Machine-learning estimates

ML-r²SCAN with hybrid band edges run on amorphous Sc0.7Mg0.3O1.35 on InAs (remark: a learned potential made the glass; this method failed a lab check) finished: conduction band offset (insulator relative to the semiconductor) = 3.39 eV
ML-r²SCAN with hybrid band edges run on a-Ca0.5Hf0.5O1.09N0.27/InGaAs2 heterojunction (remark: a learned potential made the glass; this method failed a lab check) finished: conduction band offset (insulator relative to the semiconductor) = 2.50 eV
ML-r²SCAN with hybrid band edges run on a-Si0.9Mg0.1O1.16N0.5/GaN heterojunction (remark: a learned potential made the glass; this method failed a lab check) finished: conduction band offset (insulator relative to the semiconductor) = 3.23 eV
ML-r²SCAN with hybrid band edges run on a-Al0.6Mg0.4S0.95P0.24/GaN heterojunction (remark: a learned potential made the glass; this method failed a lab check) finished: conduction band offset (insulator relative to the semiconductor) = 1.57 eV